Estimates for ideal, clean interfaces

Crystal	Functional	Work of separation W_sep [J m-2]
Fm-3m NiSi2(111) on top of P-3m1 Co2AlSi2(11-20)	surrogate r2SCAN+rVV10	2.56
Fm-3m PbS(100) on top of P3_121 BiPO4(10-10)	surrogate r2SCAN+rVV10	0.32